1. Ag4InGa [Cmcm]: ML-r2SCAN unscreened Drude ħω_p 6.4 eV
2. Sr8Mg2In [Imm2]: ML-r2SCAN unscreened Drude ħω_p 1.8 eV
3. Y$_{4}$Pd$_{3}$Zn [Pmm2, No. 25]: ML-r2SCAN unscreened Drude ħω_p 3.5 eV
4. Al$_{3}$Ag$_{3}$Zn$_{2}$ [Pm, No. 6]: ML-r2SCAN unscreened Drude ħω_p 6.7 eV
5. RuPd$_{2}$Pt [P4/mmm, No. 123]: ML-r2SCAN unscreened Drude ħω_p 6.1 eV
6. CoPd$_{2}$S$_{4}$ [Imma, No. 74]: ML-r2SCAN unscreened Drude ħω_p 2.9 eV
7. Sc5NbP6 [C2/m]: ML-r2SCAN unscreened Drude ħω_p 3.7 eV
8. HfPt$_{9}$Ga$_{2}$ [P4/mmm, No. 123]: ML-r2SCAN unscreened Drude ħω_p 3.5 eV
9. Mg$_{14}$RhCu [Amm2, No. 38]: ML-r2SCAN unscreened Drude ħω_p 5.2 eV
10. Mn$_{8}$Zn$_{7}$CoAg$_{8}$ [F$\bar{4}$3m, No. 216]: ML-r2SCAN unscreened Drude ħω_p 4.2 eV
11. YPd$_{14}$Te [P4/mmm, No. 123]: ML-r2SCAN unscreened Drude ħω_p 3.3 eV
12. CaAu$_{2}$Sb [Fm$\bar{3}$m, No. 225]: ML-r2SCAN unscreened Drude ħω_p 6.5 eV
13. BaPd$_{3}$Sb [Imma, No. 74]: ML-r2SCAN unscreened Drude ħω_p 2.9 eV
14. YSe$_{2}$Si$_{2}$B [P4/mmm, No. 123]: ML-r2SCAN unscreened Drude ħω_p 4.0 eV
15. ZnMnIn [P6$_{3}$/mmc, No. 194]: ML-r2SCAN unscreened Drude ħω_p 4.8 eV
16. D0c Pt$_{3}$Al: ML-r2SCAN unscreened Drude ħω_p 4.1 eV
17. Zr$_{6}$GaAl$_{5}$ [Immm, No. 71]: ML-r2SCAN unscreened Drude ħω_p 4.8 eV
18. Y$_{8}$Sc$_{4}$Te$_{9}$P$_{3}$ [P$\bar{3}$m1, No. 164]: ML-r2SCAN unscreened Drude ħω_p 2.4 eV
19. Ca$_{2}$O$_{3}$Al [Fmmm, No. 69]: ML-r2SCAN unscreened Drude ħω_p 2.7 eV
20. Hg2CdSe3 [Imm2]: ML-r2SCAN unscreened Drude ħω_p 1.7 eV
21. La$_{3}$Pd$_{8}$Cu [R3m, No. 160]: ML-r2SCAN unscreened Drude ħω_p 2.2 eV
22. Ga$_{6}$Ag$_{6}$Ge$_{5}$Pt$_{5}$ [P$\bar{1}$, No. 2]: ML-r2SCAN unscreened Drude ħω_p 4.2 eV
23. Nb$_{8}$P$_{3}$S$_{4}$ [C2/m, No. 12]: ML-r2SCAN unscreened Drude ħω_p 3.0 eV
24. Ba$_{3}$IrIn$_{3}$P$_{2}$ [P$\bar{6}$2m, No. 189]: ML-r2SCAN unscreened Drude ħω_p 2.4 eV
25. CaGa2Bi2 [R-3m]: ML-r2SCAN+rVV10 unscreened Drude ħω_p 1.8 eV
26. TaPd6Al [P4/mmm]: ML-r2SCAN unscreened Drude ħω_p 2.4 eV
27. BaMg$_{2}$Si$_{9}$ [R$\bar{3}$m, No. 166]: ML-r2SCAN unscreened Drude ħω_p 2.9 eV
28. Sr$_{2}$Sb [P$\bar{3}$m1, No. 164]: ML-r2SCAN+rVV10 unscreened Drude ħω_p 1.8 eV
29. La$_{2}$Zr$_{3}$TaN$_{6}$ [C2/m, No. 12]: ML-r2SCAN unscreened Drude ħω_p 4.9 eV
30. ScMgAg2 [P4/mmm]: ML-r2SCAN unscreened Drude ħω_p 5.7 eV
31. La2Au3Zn6 [P-62m]: ML-r2SCAN unscreened Drude ħω_p 3.9 eV
32. CaZnIn$_{15}$Si$_{6}$Sn [Amm2, No. 38]: ML-r2SCAN unscreened Drude ħω_p 4.0 eV